Read every value below as a machine-learned estimate of what the stated method would give, not as a calculation or measurement. Some random noise has been added.

In ML-estimated HSE06, the E$_{b}$ (energy released on pairing) for neutral pair from neutral constituents associated with a substitutional C impurity at the F site adjacent to a substitutional Cl impurity at the F site in fluorite CaF$_{2}$ is 0.28 eV.
Method: ML-estimated r²SCAN; property: best-site segregation energy (interface minus semiconductor interior); structure: an interstitial Ni atom placed at the yttrium diboride-on-silicon (100) interface (remark: an idealized interface); value: -1.4 eV.
We report the ML-estimated r2SCAN+rVV10 relaxed work of separation for an overlayer of nickel monoaluminide (110) on Co2Si-structured dinickel silicide (210) with 0.36 ML of F at the buried interface (remark: this method has passed no lab check, and failed one on pairs that react) as about 0.9 J m-2.
The relaxed work of adhesion obtained with ML-estimated r²SCAN for gold (001) on rock salt-structured sodium fluoride (001) with 12.4 O atoms per square nanometre between them (remark: not checked against measurements) is 0.0 J m-2.
What does ML-estimated HSE06 give for the binding energy (positive if they attract) (between neutral defects) of the O<sub>S</sub>-Cl<sub>S</sub> complex in 2H-tungsten disulfide (P6<sub>3</sub>/mmc)? 0.5 eV.
[ML-estimated r²SCAN] The energy of segregation (dopant at the optimal interface site minus dopant in the semiconductor) for the Au_i defect in the interfacial region of gallium/germanium (100) (remark: an idealized interface) is -3.1 eV.
With exchange and correlation described by ML-estimated HSE06, the total neutral-cluster binding energy for a complex of one vacancy and two In and two Sb on adjoining lattice sites in diamond cubic Si (Fd-3m) is 6.1 eV.
ML-estimated HSE06 attachment energy (one extra neutral interstitial joining a neutral cluster, positive if bound) for a vacancy whose nearest neighbours include two Bi in diamond cubic Si (Fd-3m) with an extra Hf atom between lattice sites attached: about 2.08 eV.
